Surrogate-model predictions

We ran estimated r²SCAN+rVV10 on RbLaO2(0001) (R-3m)/Rb2SnCl6(111) (Fm-3m) and found that its interfacial work of separation is 0.34 J m-2.

When InSe(0001) (P63/mmc)/Sr4As2O(001) (I4/mmm) is calculated with estimated r²SCAN+rVV10, the interfacial work of separation is 0.44 J m-2.

When ErMg(100) (Pm-3m)/Sr4As2O(001) (I4/mmm) is calculated with estimated r²SCAN+rVV10 (remark: this method failed a lab check: work of separation), the interfacial work of separation is 1.07 J m-2.

We ran estimated r²SCAN+rVV10 on Sb2S3(100) (Pnma)/KI(100) (Fm-3m) and found that its interfacial work of separation is 0.21 J m-2.

We ran estimated r²SCAN+rVV10 on FeNi(101) (P4/mmm)/HfH2(101) (I4/mmm) and found that its interfacial work of separation is 3.2 J m-2.

When NdCd(110) (Pm-3m)/B6O(0001) (R-3m) is calculated with estimated r²SCAN+rVV10 (remark: this method failed a lab check: work of separation), the interfacial work of separation is 2.86 J m-2.

When LaNi2(111) (Fd-3m)/NdB6(111) (Pm-3m) is calculated with estimated r²SCAN+rVV10, the interfacial work of separation is 2.21 J m-2.

We ran estimated r²SCAN+rVV10 on Ta2C(0001) (P-3m1)/RbLaO2(0001) (R-3m) (remark: this method failed a lab check: work of separation) and found that its interfacial work of separation is 0.42 J m-2.

When Fm-3m LaSb(100) on I4/mmm MoSi2(101) is calculated with estimated r²SCAN+rVV10, the interfacial work of separation is 1.62 J m-2.

When BaZnF4(010) (Cmc21)/Ba2ZrO4(001) (I4/mmm) is calculated with estimated r²SCAN+rVV10, the interfacial work of separation is 0.71 J m-2.

We ran estimated r²SCAN+rVV10 on MoP(10-11) (P-6m2)/TaN(10-10) (P-62m) and found that its interfacial work of separation is 3.83 J m-2.

We ran estimated r²SCAN+rVV10 on Fddd TiSi2(001) on P63/mmc Mg(10-10) and found that its interfacial work of separation is 1.69 J m-2.

We ran estimated r²SCAN+rVV10 on Pb(111) on Ta3N5(110) (pseudobrookite structure) (remark: this method failed its lab check) and found that its interfacial work of separation is 0.82 J m-2.

We ran estimated r²SCAN+rVV10 on Pd2B(110) (Pnnm)/V3Sb(110) (Pm-3n) and found that its interfacial work of separation is 4.14 J m-2.

We ran estimated r²SCAN+rVV10 on BaAgP(0001) (P63/mmc)/BaTiO3(210) (P4mm) and found that its interfacial work of separation is 1.07 J m-2.

When I4/mmm In(001) on Fm-3m ErAs(100) is calculated with estimated r²SCAN+rVV10, the interfacial work of separation is 0.84 J m-2.

When In(101) (I4/mmm)/CsGeI3(11-20) (R3m) is calculated with estimated r²SCAN+rVV10 (remark: this method failed a lab check: work of separation), the interfacial work of separation is 0.23 J m-2.

When CuPd(110) on N-terminated MoN(11−20) (δ-MoN type) is calculated with estimated r²SCAN+rVV10 (remark: this method has passed no lab check, and failed one on pairs that react), the interfacial work of separation is 2.01 J m-2.

We ran estimated r²SCAN+rVV10 on PrOI(001) (P4/nmm)/Si(100) (Fd-3m) and found that its interfacial work of separation is 0.36 J m-2.

We ran estimated r²SCAN+rVV10 on ScPt(110) (Pm-3m)/Fe(100) (Im-3m) and found that its interfacial work of separation is 3.2 J m-2.

When Sr4As2O(001) (I4/mmm)/GeO2(10-11) (P3121) is calculated with estimated r²SCAN+rVV10, the interfacial work of separation is 1.68 J m-2.

When ScPt3(100) (Pm-3m)/BeO(11-20) (P63mc) is calculated with estimated r²SCAN+rVV10 (remark: this method failed a lab check: work of separation), the interfacial work of separation is 1 J m-2.

When ErMg(100) (Pm-3m)/La2O3(01-11) (P-3m1) is calculated with estimated r²SCAN+rVV10 (remark: this method failed a lab check: work of separation), the interfacial work of separation is 1.55 J m-2.

We ran estimated r²SCAN+rVV10 on F-43m CdS(110) on P-4m2 InGaAs2(112) [zincblende (110)] and found that its interfacial work of separation is 1.3 J m-2.